Approximate values from a learned model (not first-principles results):

ML-r2SCAN meta-GGA run on K16SnGeAs8 (Fd-3m) finished: c_v at 298 K = 0.447 J/g·K
ML-r2SCAN+rVV10 run on LiLa2HfS5 (Cmc2_1) finished: c_v at 298 K = 0.327 J/g·K
ML-r2SCAN+rVV10 run on CrSnSe2 (R-3m) finished: c_v at 298 K = 0.287 J/g·K
ML-r2SCAN meta-GGA run on Mg2Ni3CrS8 (R-3m) finished: c_v at 298 K = 0.577 J/g·K
ML-r2SCAN meta-GGA run on dipotassium peroxide (Immm) finished: c_v at 298 K = 0.803 J/g·K
ML-r2SCAN meta-GGA run on LaCu2In2 (P-1) finished: c_v at 298 K = 0.245 J/g·K
ML-r2SCAN+U run on Pb3La7O13I (R3c) finished: c_v at 298 K = 0.272 J/g·K
ML-r2SCAN+rVV10 run on Na6MgBr8 (Fm-3m) finished: c_v at 298 K = 0.454 J/g·K
ML-r2SCAN meta-GGA run on Ba2IrO4 (I4/mmm) finished: c_v at 298 K = 0.279 J/g·K
ML-r2SCAN meta-GGA run on Rb5La4Si4O16F (I-4) finished: c_v at 298 K = 0.417 J/g·K
ML-r2SCAN+rVV10 run on SiI2Cl (P2_1) finished: c_v at 298 K = 0.295 J/g·K
ML-r2SCAN+rVV10 run on RbMg4P3 (P4/mmm) finished: c_v at 298 K = 0.644 J/g·K